These calculated values have been blurred a little, so none is exact

Within approximate r²SCAN, Mn migration by the interstitial mechanism in Si2N2O in Cmc21 (orthorhombic, charge +2, unpaired electrons: 5) is found to have a [0 0 1] migration barrier of 0.6 eV.